crystal, symmetry, theory, mh* [m₀]
PdCs₂Br₆, No. 6, ML-r²SCAN+rVV10, 2.35
AlNOF₄, No. 63, ML-DFT (r2SCAN), 3.7